Properties predicted by machine learning for possibly hypothetical materials (not simulated directly).

| crystal | space group | functional | low-frequency dielectric constant |
|---|---|---|---|
| KAu(SeO4)2 | C2 | ML-r²SCAN | 6.41 |